Surrogate-model predictions

Formula  Symmetry  System  Method  Remark  Transition level above valence band (-1/-2) [eV]
monoclinic HfO2  P21/c  K on Hf's site next to K on Hf's site  ML-predicted HSE06  shallow levels aren't counted  1.26